# Machine-learning estimates for materials that may not exist (not simulated directly)

When Sr2Al3Ge2BiC4 [I-4m2] is calculated with ML-r2SCAN, the bulk modulus B is 87 GPa.

When HfReN₂ [P4/mmm] is calculated with ML-r2SCAN, the bulk modulus B is 319 GPa.